Predictions of a model fitted to DFT for known or invented materials

When MgZrAgSn (Pmmm, no. 47) is calculated with ML-r²SCAN, the formation energy is -0.3 eV/atom. When TaAl3 on β-Ga2O3(001) is calculated with ML-r²SCAN, the interface energy is -2.1 J/m². When abhurite (Sn₂₁O₆(OH)₁₄Cl₁₆) is calculated with ML-r²SCAN, the hole mass is 13 m_e. We ran ML-r2SCAN+D3 on amorphous Sb17Ge9S74 (remark: a learned potential made the glass) and found that its estimated gap without tail states is 1.8 eV.